Learned estimates of DFT results for known or invented materials (not simulated directly).

## Ca2OBr2 [P21/m], (1 0 -1) facet
ML-r2SCAN meta-GGA results
ionization potential (IP): 6.06 eV

## Cs2SbH [Cmcm], (1 1 1) facet
ML-r2SCAN+rVV10 results
ionization potential (IP): 2.50 eV

## La9Al5S21 [R3], (01-15) facet
ML-r2SCAN meta-GGA results
ionization potential (IP): 5.64 eV

## BaSbO3 [C2/m], (1 3 -1) facet
ML-r2SCAN+rVV10 results
ionization potential (IP): 4.49 eV

## Bi3SbO7 [P-1], (0 3 1) facet
ML-r2SCAN meta-GGA results
ionization potential (IP): 5.56 eV

## SrV2O6 [P63/mcm], (10-12) facet
ML-r2SCAN meta-GGA results
ionization potential (IP): 7.27 eV

## AlRe3O12 [R3], (11-20) facet
ML-r2SCAN meta-GGA results
ionization potential (IP): 8.83 eV

## MgClH [Pnma], (210) surface
ML-r2SCAN+rVV10 results
ionization potential (IP): 6.86 eV

## LiAc4AuO8 [Cmmm], (1 3 2) facet
ML-r2SCAN meta-GGA results
ionization potential (IP): 4.82 eV

## ordered Si0.5Ge0.5 [F-43m], (1 1 0) facet
ML-r2SCAN+rVV10 results
ionization potential (IP): 5.04 eV

## Gd2YHO3ClF [P-3m1], (01-11) facet
ML-r2SCAN meta-GGA results
ionization potential (IP): 5.80 eV

## ordered Mg0.5Cd0.5Se2 [P21/c], (0 1 0) facet
ML-r2SCAN+rVV10 results
ionization potential (IP): 5.29 eV

## Fe2Ge2O7 [P63mc], (10-10) surface
ML-r2SCAN meta-GGA results
ionization potential (IP): 6.80 eV

## BiMgNbO6 [P42nm], (110) surface
ML-r2SCAN meta-GGA results
ionization potential (IP): 7.38 eV

## Rb2PbSnCl6 [P21/c], (1 0 0) facet
ML-r2SCAN+rVV10 results
ionization potential (IP): 5.70 eV

## Tl3TaS4 [Pnma], (0 1 0) facet
ML-r2SCAN+rVV10 results
ionization potential (IP): 5.58 eV

## AmNpAl6O14 [P3], (11-20) facet
ML-r2SCAN meta-GGA results
ionization potential (IP): 6.67 eV

## Cs2BaMg2GeTe2 [R-3m], (01-12) facet
ML-r2SCAN+rVV10 results
ionization potential (IP): 2.49 eV

## C23H16 [P-1], (1 1 -1) facet
ML-r2SCAN+rVV10 results
ionization potential (IP): 4.93 eV

## SrNi3S4 [P-3m1], (10-10) facet
ML-r2SCAN+U results
ionization potential (IP): 5.01 eV

## GdHf6NbO16 [P1], (1 1 1) facet
ML-r2SCAN+D4 results
ionization potential (IP): 6.80 eV

## MgHg8Ni7O16 [C2/m], (0 1 0) facet
ML-r2SCAN meta-GGA results
ionization potential (IP): 4.86 eV

## HfSn3Pd2O12 [P21/m], (0 0 1) facet
ML-r2SCAN meta-GGA results
ionization potential (IP): 7.19 eV

## Li2AgV2AlTe6 [I-42d], (110) surface
ML-r2SCAN meta-GGA results
ionization potential (IP): 5.11 eV

## Hg3In2S6 [P1], (1 1 0) facet
ML-r2SCAN+rVV10 results
ionization potential (IP): 6.20 eV

## ThVO4Cl [C2/m], (1 3 -1) facet
ML-r2SCAN meta-GGA results
ionization potential (IP): 7.88 eV

## NaVO3 [C2/c], (1 0 0) facet
ML-r2SCAN meta-GGA results
ionization potential (IP): 6.39 eV

## Ge4TeSeS12 [P21], (0 1 1) facet
ML-r2SCAN+rVV10 results
ionization potential (IP): 5.97 eV

## ZrTaN3 [Pnma], (1 0 0) facet
ML-r2SCAN meta-GGA results
ionization potential (IP): 5.79 eV

## K3WO(SH)S3 [Pmn21], (1 2 0) facet
ML-r2SCAN meta-GGA results
ionization potential (IP): 4.82 eV

## K9Ni3At2H12Br5 [P4/nmm], (102) surface
ML-r2SCAN meta-GGA results
ionization potential (IP): 3.69 eV

## YIn5(BO3)6 [P-3], (0001) facet
ML-r2SCAN meta-GGA results
ionization potential (IP): 6.50 eV